{"compound": "calcium iridium antimonide (Ca₆IrSb₂)", "space_group": "P-6m2, No. 187", "method": "ML-DFT (PBEsol)", "shear modulus [GPa]": 21.6}
{"compound": "GeAs₅Te₄", "space_group": "Cm, No. 8", "method": "ML-DFT (r2SCAN)", "shear modulus [GPa]": 12.7}
{"compound": "lithium manganese oxide (Li₁₂MnO₇)", "space_group": "R-3m, No. 166", "system": "N replacing O", "method": "ML-DD-RSH-CAM", "remark": "further charges may be stable", "transition level above valence band (0/-1) [eV]": 3.54}
{"compound": "GaAl3O6", "space_group": "P-1", "system": "Si on Al's site, in the growth that favours it most", "method": "ML-r2SCAN with HSE06 band edges", "remark": "further charges may be stable", "formation energy with Fermi level in mid gap [eV]": -0.24}
{"compound": "scandium zinc carbide (Sc₃ZnC₄)", "space_group": "Pm, No. 6", "method": "ML-DFT (r2SCAN)", "bulk modulus [GPa]": 151}
{"compound": "Ge₂TiO₄", "space_group": "Pnma, No. 62", "system": "neutral Ge monovacancy, in the germanium-rich limit", "method": "ML-r2SCAN+U", "defect formation energy [eV]": 1.96}
{"compound": "Ru₂Se₂F₃", "space_group": "C2/m, No. 12", "method": "ML-r2SCAN+rVV10", "predicted band gap [eV]": 0.00}
{"compound": "YZnAgSe₂S", "space_group": "P2₁/m, No. 11", "method": "ML-r2SCAN and r2SCAN+rVV10", "static permittivity": 14.3}